Formula; Symmetry; Functional; Wavelength at the reflectance minimum [nm]
Ca₄LaPd₂; P2₁/m; ML-DFT (r2SCAN); 409